Estimates for ideal, clean interfaces

- TiN(100)/MgMoN2(10-10) stack: ML-estimated r2SCAN+rVV10 (remark: this method failed a lab check: work of separation) work of separation 1.67 J/m²
- P-4m2 AlGaAs2(100) [zincblende (110)] on Cmc21 SrBi2Ta2O9(100): ML-estimated r2SCAN+rVV10 work of separation 1.34 J/m²
- Tl(0001) on HfSi2(111) (C49 structure): ML-estimated r2SCAN+rVV10 (remark: this method has passed no lab check, and failed one on pairs that react) work of separation 1.24 J/m²
- P63/m Nb3Se4(10-10) on C2/m CuAl(11-2): ML-estimated r2SCAN+rVV10 work of separation 1.62 J/m²